monoclinic Nb4SiGeW3 (P21) was studied in ML-r²SCAN, where its ħω_p (intraband, unscreened) equals 2.90 eV.
Au8Ge2Bi (C2/m) was studied in ML-r²SCAN, where its ħω_p (intraband, unscreened) equals 4.93 eV.